Estimates from a network trained on simulations (not simulated directly).

| Crystal | Functional | Remark | Electron injection barrier [eV] |
|---|---|---|---|
| cubic TbHg (100)/olivine-type BeAl2O4 (100) | ML-r²SCAN+rVV10 with HSE06 band edges | this method failed a lab check; 4f levels left out | 3.4 |